Rough figures, taken from calculations and perturbed at random

## monoclinic HfO2, interstitial F
approximate HSE06 results
remark: the host may rearrange around F_i(0); F_i can rearrange into a lower defect
transition level above valence band (0/-1): 1.74 eV